Estimates, from a fitted model

For each compound: ML-estimated formation enthalpy [eV/at.]; ML-estimated shear modulus [GPa]
KGa7: -0.13 24
GaHF₂: -1.8 7.9
LaS₃ (Pnma): -1.7 29
BrO2: 0.04 11
Ga2(CN2)3 (R-3c): -0.03 27
gold dioxide (AuO₂): 0.06 37
Rh₂Co₀.₀₄₅₅C₀.₈₆₄₅: 0.00 90
gadolinium lithium fluoride (LiGdF₄): -4.0 33
RbCe₂Br₇: -2.2 10
AgSe: -0.10 11
Sm₂Mg₃Zn₆Se₁₀S₂: -1.3 26
Ge₃Pd: -0.22 41
La₂O₂Si₂: -2.4 47
YbGa5: -0.35 29
Ni4Pd15: -0.03 57
Si₂Pt: -0.44 70